Approximate values from a learned model (not calculations).

ML-r²SCAN+U predicts that Lu2OF3 (P4/mmm) has a magnetization M of 0.000 μB per atom. ML-r2SCAN gives Ta2NbAlB8 (Pmc2_1) an ε_2 at 5 eV excluding the intraband (Drude) term of 10.4.